Approximate values: calculated results with some random noise added.

The entry for Te_Si-S_Si in diamond cubic Si (Fd-3m, no. 227) records the approximate HSE06 transition level ε(+/0) measured down from the CBM as 0.30 eV.
Applied to Si_Zr-Si_Zr in monoclinic ZrO2 (remark: some electrons of Si_Zr–Si_Zr(-2) may be the host's own), approximate HSE06 gives the transition level ε(0/2-) measured down from the CBM as 0.87 eV.
The short answer is that the approximate HSE06 transition level ε(-/2-) measured down from the CBM for Mo vacancy in 2H-MoS2 (P63/mmc) is 0.6 eV.
With the approximate HSE06 functional, the transition level ε(0/2-) measured down from the CBM for a vacancy of Ge next to a vacancy of Ge in diamond-cubic Ge (Fd-3m) (remark: v_Ge–v_Ge(0) may not be converged) works out to 0.4 eV.
Entry for Ge on Al's site in α-Al2O3 (R-3c) (remark: some electrons of Ge_Al(-3) may be the host's own): approximate HSE06 transition level ε(-/3-) measured down from the CBM = about 0.26 eV.
Estimated transition level ε(+/0) measured down from the CBM for Nb_Zr-Ga_Zr in baddeleyite (ZrO2) (approximate HSE06): 5.07 eV.
Our approximate HSE06 estimate of the transition level ε(2-/4-) measured down from the CBM for Si on Hf's site next to a vacancy of Hf in HfSiO4 (I41/amd) (remark: Si_Hf–v_Hf(-4) may not be converged) is 5.65 eV.
[approximate HSE06] The transition level ε(+/0) measured down from the CBM for Si_Al-N_O in rhombohedral perovskite LaAlO3 is 3.4 eV.
Turning to O vacancy in alpha-quartz GeO2 (P3121), the approximate HSE06 transition level ε(2+/0) measured down from the CBM amounts to about 2.96 eV.
For reference, the approximate HSE06 transition level ε(+/0) measured down from the CBM for Va_N-Ga_Al in wurtzite AlN is 1.44 eV.
The value we adopt for the approximate HSE06 transition level ε(5+/3+) measured down from the CBM of the point defect N_O in ferroelectric orthorhombic HfO2 (remark: the host may rearrange around N_O(+5); N_O(+5) may not be converged) is about 5.6 eV.
Modelling Al_Hf-Al_Hf in m-HfO2 (remark: the host may rearrange around Al_Hf–Al_Hf(+2); a lower state of Al_Hf–Al_Hf(+2) may be missing) with approximate HSE06, one finds that the transition level ε(2+/0) measured down from the CBM is about 5.48 eV.
